{"compound": "MoO₃", "space_group": "P4/ncc, No. 130", "system": "neutral molybdenum vacancy, molybdenum chemical potential at its upper limit", "method": "ML-r²SCAN", "energy of formation [eV]": 11.83}
{"compound": "Sr₂EuReO₆", "space_group": "P2₁/c, No. 14", "system": "neutral strontium vacancy, strontium chemical potential at its upper limit", "method": "ML-r²SCAN", "energy of formation [eV]": 4.55}
{"compound": "CaCoRh₂O₅", "space_group": "Cmcm, No. 63", "system": "neutral oxygen vacancy, oxygen chemical potential at its upper limit", "method": "ML-r²SCAN", "energy of formation [eV]": 3.32}
{"compound": "NbVO₅", "space_group": "P2₁/c, No. 14", "system": "neutral niobium vacancy, niobium chemical potential at its upper limit", "method": "ML-r²SCAN", "energy of formation [eV]": 14.71}